Estimates for ideal, clean interfaces

When P63/mmc WS2(0001) on Cmc21 Zn2PN3(100) is calculated with ML-r²SCAN+rVV10, the ideal work of separation (W_sep) is 0.43 J/m^2.
We ran ML-r²SCAN+rVV10 on P-4m2 InGaAs₂(112) [zincblende (110)] covered by Pm-3m CsPbBr₃(110) and found that its ideal work of separation (W_sep) is 0.46 J/m^2.
When Pnnm Pd₂B(110) covered by Pnma MoGe₂(001) is calculated with ML-r²SCAN+rVV10, the ideal work of separation (W_sep) is 2.8 J/m^2.
When Fm-3m Rh(110) covered by Fm-3m Co(100) is calculated with ML-r²SCAN+rVV10, the ideal work of separation (W_sep) is 4.16 J/m^2.
We ran ML-r²SCAN+rVV10 on Be(0001) deposited on BaF₂(111) (remark: this method failed a lab check: a work of adhesion's change between two substrates) and found that its separation work is 0.56 J/m^2.
We ran ML-r²SCAN+rVV10 on Ni(111) deposited on Ta-terminated Ta₂AlC(0001) (remark: this method has passed no lab check, and failed one on pairs that react) and found that its separation work is 5.36 J/m^2.
We ran ML-r²SCAN+rVV10 on R-3m RbSmO₂(10-11) covered by I4₁/amd Mg₂NF(001) and found that its ideal work of separation (W_sep) is 0.48 J/m^2.
When P6₃/mmc Ta₂AlC(0001) covered by P4₂/mnm IrO₂(110) is calculated with ML-r²SCAN+rVV10, the ideal work of separation (W_sep) is 5.03 J/m^2.